## YCo2SiC in Cmcm, (170) surface
ML-r2SCAN meta-GGA results
work function: 3.60 eV

## orthorhombic Rb$_2$Au$_3$In intermetallic in Pmma, orthorhombic
ML-r2SCAN meta-GGA results
plasma energy: 1.99 eV

## trigonal CsAgTcCl$_6$ (cesium silver technetium chloride) in P-31c, trigonal
ML-r²SCAN+rVV10 results
m$_h$: 15.9 m_e

## C2/c YNbO4(22-1) on P-4m2 HgCdTe2(100) [zincblende (110)]
ML-r²SCAN+rVV10 results
remark: this method failed a lab check
work of interfacial separation: 0.48 J/m²

## F dissolved in Au at 900 K
ML-r2SCAN meta-GGA results
grain-boundary segregation free energy ΔG$_{seg}$: -0.42 eV

## trigonal Sc$_6$AlB$_8$O$_3$ (01-12) in P-3m1, trigonal
ML-r2SCAN meta-GGA results
γ$_{surf}$: 2.05 J/m²

## HfCu on amorphous SiO2
ML-r2SCAN meta-GGA results
remark: a learned potential made the glass
unrelaxed interfacial separation energy per unit area: 2.08 J/m²

## amorphous Y68S32 oxynitride with 37% N
ML-r2SCAN meta-GGA results
remark: a learned potential made the glass
formation energy per atom (ΔE$_f$): -2.59 eV per atom

## SiYBON glass (23 at.% Si, 10.7 at.% Y, 6 at.% B, 38.6 at.% O and 21.7 at.% N)
ML-r²SCAN+rVV10 results
remark: a learned potential made the glass
ρ: 3.40 g/cm3

## triclinic Ca$_4$LuTi$_3$Fe$_3$O$_{16}$ in P1, triclinic
ML-r²SCAN+U results
shear modulus: 91 GPa

## triclinic C$_6$H$_{18}$PtHgSi$_4$S$_5$Sb$_2$ in P-1, triclinic
ML-r²SCAN+rVV10 results
electron band mass: 1.25 m_e

## monoclinic C$_2$H$_{16}$B$_9$N (20-1) in P2$_1$, monoclinic
ML-r²SCAN+rVV10 results
γ$_{surf}$: 0.08 J/m²

## tetragonal Ga$_2$GeS (110) in I-42d, tetragonal
ML-r²SCAN+rVV10 results
ionization potential: 5.22 eV

## tetragonal ZrTiAs$_4$ (zirconium titanium arsenide) in I422, tetragonal
ML-r²SCAN+rVV10 results
shear modulus: 74 GPa

## amorphous HfSiO$_4$ with a LuZr metal gate
ML-r2SCAN meta-GGA results
remark: a learned potential made the glass; this method failed a lab check
effective workfunction Φ$_{eff}$: 3.73 eV

## cubic ScZrPdCu intermetallic in F-43m, cubic, (100)-oriented surface
ML-r2SCAN meta-GGA results
work function: 3.96 eV

## monoclinic ZrMo$_2$O$_8$ (zirconium molybdenum oxide) in C2/m, monoclinic
ML-HSE06 hybrid DFT results
estimated energy band gap: 4.30 eV

## cubic GdNiSb (110)
ML-r²SCAN+rVV10 results
γ$_{surf}$: 1.45 J/m²

## Sb-S-Mg glass (41 at.% S and 8 at.% Mg, balance Sb)
ML-HSE06 hybrid DFT results
remark: a learned potential made the glass
estimated band gap excluding tail states: 1.69 eV

## S-As-Te-Si glass (28 at.% As, 28 at.% Te and 11 at.% Si, balance S)
ML-r²SCAN+D3 results
remark: a learned potential made the glass
estimated band gap excluding tail states: 1.52 eV

## K3SiBSe2S3 in P21/m
ML-DD-RSH-CAM with spin-orbit coupling results
estimated energy band gap: 4.72 eV

## monoclinic C$_9$H$_{13}$Cl$_2$NO$_2$ (20-3) in P2$_1$, monoclinic
ML-r2SCAN meta-GGA results
γ$_{surf}$: 0.07 J/m²

## orthorhombic GeSi$_3$ in Pna2$_1$, orthorhombic, one silicon and one germanium atom with their lattice sites swapped, charge: 0
ML-r2SCAN meta-GGA results
energy cost of swapping two nearby atoms: 0.00 eV

## triclinic Ba$_{11}$ZrTi$_3$Pd$_7$O$_{33}$ in P-1, triclinic, one palladium and one zirconium atom with their lattice sites swapped, charge: 0
ML-r2SCAN meta-GGA results
energy cost of swapping two nearby atoms: 0.45 eV

## tetragonal Be$_5$NiTe$_6$ (beryllium nickel telluride) in P4$_2$/mmc, tetragonal
ML-r2SCAN meta-GGA results
m$_h$: 0.60 m_e

## KMnNpO6 in P312
ML-r²SCAN+U results
estimated energy band gap: 1.51 eV

## amorphous Si70Zr18P12 oxide
ML-r²SCAN+rVV10 results
remark: a learned potential made the glass
ρ: 2.70 g/cm3

## rhombohedral Na$_3$VO$_3$Se in R3c, rhombohedral, Va$_\text{V}$ migration, ion charge: 2, path: the easiest
ML-HSE06 on a learned potential's paths results
E$_{mig}$: 1.50 eV

## monoclinic AuGeAs in C2, monoclinic, P incorporated on the As sublattice, in the growth that favours it most
ML-r²SCAN with HSE06 band edges results
remark: further charges may be stable
formation energy ΔE$_f$ with the Fermi level at the center of the bandgap: 0.05 eV

## CaAl3FeNiO8 in P21
ML-r²SCAN+U results
m$_h$: 11.5 m_e

## amorphous Zr53Ti22Hf13Ta12 oxide
ML-r²SCAN with HSE06's shift results
remark: a learned potential made the glass; this method failed a lab check
estimated E$_{Tauc}$: 4.42 eV

## triclinic C$_{18}$Li$_{18}$N$_4$O$_{10}$S$_2$ in P-1, triclinic
ML-r²SCAN+rVV10 results
electron band mass: 5.7 m_e